Machine-learning estimates, not calculations

## I4/m Nb5Se4(100) on R-3m MgAl2Se4(0001)
surrogate r2SCAN+rVV10 results
remark: this method failed a lab check: work of separation
interfacial work of separation: 0.17 J m-2

## Ba₂BiSbO₆(112̄0) [R3̄]/AlInAs₂(112) [P4̄m2] [zincblende (110)]
surrogate r2SCAN+rVV10 results
interfacial work of separation: 1.13 J m-2

## Pm-3m Ni3Ge(111) on Pm-3m LaB6(111)
surrogate r2SCAN+rVV10 results
interfacial work of separation: 2.48 J m-2

## ScB₁₂(110) [Fm3̄m]/ScGe(001) [Cmcm]
surrogate r2SCAN+rVV10 results
interfacial work of separation: 2.83 J m-2